The following values are all machine-learning estimates of the named functional's results, rather than calculations or measurements. Some random noise has been added.

Entry for Ru(0001) on Ta$_{2}$C(01$\bar{1}$2) (anti-CdI2 structure) with oxygen at 6.6 atoms per nm² between them (remark: not checked against measurements): surrogate r2SCAN relaxed separation work = about 2.4 J m-2.
The value we adopt for the surrogate HSE06 binding energy of the complex (isolated defects minus complex) for neutral pair from neutral constituents of the (Cd_Ge + Ru_i) complex in zinc-blende Si0.5Ge0.5 (F-43m, No. 216, ordered alloy phase) is 1.9 eV.
Based on surrogate HSE06, the complex binding energy (> 0 is attractive) for neutral defects for Nb on Ge's site next to Re on Ge's site in diamond-cubic Ge (Fd-3m) is estimated at 2.2 eV.
For a vacancy of O next to interstitial Sc in rutile TiO2 (P42/mnm), the binding energy of the complex (neutral defects, positive means attraction) expected from surrogate HSE06 is -0.7 eV.
Based on surrogate r2SCAN, the relaxed interfacial work of separation for an interface holding carbon at 1.18 monolayer coverage between Mg(0001) and YSi(010) (CrB structure) (remark: not checked against measurements) is estimated at 1.1 J m-2.
The surrogate HSE06 functional places the binding energy for neutral defects (energy cost of separating the pair) for As on Al's site next to C on O's site in theta-Al2O3 (C2/m) at 5.05 eV.
For W(110) on HfO$_{2}$($\bar{1}$11) (baddeleyite structure) with 6.9 atoms of sulfur per square nanometre trapped beneath the film (remark: this method failed a lab check: a work of adhesion's change between two substrates), we find the surrogate r²SCAN+rVV10 work of separation (relaxed, with the impurity staying on whichever surface gives the lower energy) to be 0.4 J m-2.
The binding energy of the complex (neutral defects, positive = bound) obtained with surrogate HSE06 for the carbon-sulfur pair (C_{B}–S_{N}) in c-boron nitride is 2.7 eV.
Checked the surrogate r2SCAN relaxed work of separation for the Al(001)/TiSi$_{2}$(001) (C49 structure) stack with 9.5e14 zirconium atoms per square centimetre between the layers (remark: not checked against measurements) and got about 3.2 J m-2.
This section concerns a substitutional F impurity at the S site complexed with a W vacancy in tungstenite (tungsten(IV) sulfide) (P63/mmc, #194), whose binding energy for neutral pair from neutral constituents (energy released on pairing) in surrogate HSE06 is 1.7 eV.
